Machine-learning estimates, not calculations

{"compound": "hexagonal Nb3S4(10-10) on hexagonal Hf(0001)", "method": "estimated r2SCAN+rVV10", "ideal work of separation (W_sep) [J/m^2]": 2.67}
{"compound": "P4/mmm TiAl(110) on Pm-3m CoAl(110)", "method": "estimated r2SCAN+rVV10", "ideal work of separation (W_sep) [J/m^2]": 3.63}
{"compound": "cubic ZrC(100) on cubic NbRh3(100)", "method": "estimated r2SCAN+rVV10", "ideal work of separation (W_sep) [J/m^2]": 3.48}
{"compound": "cubic ScB12(110) on cubic Pt(111)", "method": "estimated r2SCAN+rVV10", "ideal work of separation (W_sep) [J/m^2]": 4.59}
{"compound": "cubic SrPd2(111) on cubic ZrRh3(110)", "method": "estimated r2SCAN+rVV10", "ideal work of separation (W_sep) [J/m^2]": 2.4}
{"compound": "cubic LaMg3(100) on cubic ZrMo2(110)", "method": "estimated r2SCAN+rVV10", "ideal work of separation (W_sep) [J/m^2]": 2.68}
{"compound": "cubic ScSe(100) on trigonal Er2O2Se(01-11)", "method": "estimated r2SCAN+rVV10", "remark": "this method failed a lab check: work of separation", "ideal work of separation (W_sep) [J/m^2]": 1.22}
{"compound": "P63/mmc Hf2S(10-10) on Im-3m Cs(110)", "method": "estimated r2SCAN+rVV10", "ideal work of separation (W_sep) [J/m^2]": 0.65}
{"compound": "P6/mmm TaB2(10-11) on Fm-3m NiSi2(110)", "method": "estimated r2SCAN+rVV10", "ideal work of separation (W_sep) [J/m^2]": 2.45}
{"compound": "Ni(001)/zabuyelite-structured Li2CO3(001)", "method": "estimated r2SCAN+rVV10", "remark": "this method failed a lab check: a work of adhesion's change between two substrates", "separation work [J/m^2]": 0.6}
{"compound": "cubic HoHg(100) on cubic ScRh3(100)", "method": "estimated r2SCAN+rVV10", "ideal work of separation (W_sep) [J/m^2]": 4.29}
{"compound": "cubic YRh2(110) on cubic Li(110)", "method": "estimated r2SCAN+rVV10", "ideal work of separation (W_sep) [J/m^2]": 2.36}
{"compound": "hexagonal LiPd(0001) on orthorhombic Cr3C2(001)", "method": "estimated r2SCAN+rVV10", "ideal work of separation (W_sep) [J/m^2]": 3.33}
{"compound": "cubic TlCl(110) on trigonal BaMg2P2(0001)", "method": "estimated r2SCAN+rVV10", "ideal work of separation (W_sep) [J/m^2]": 0.71}
{"compound": "P4/nmm Ta2Se(001) on Pm-3m Ca3SnO(110)", "method": "estimated r2SCAN+rVV10", "remark": "this method failed a lab check: work of separation", "ideal work of separation (W_sep) [J/m^2]": 0.75}
{"compound": "cubic ZrIr3(100) on cubic IrP3(100)", "method": "estimated r2SCAN+rVV10", "remark": "this method failed a lab check: work of separation", "ideal work of separation (W_sep) [J/m^2]": 4.77}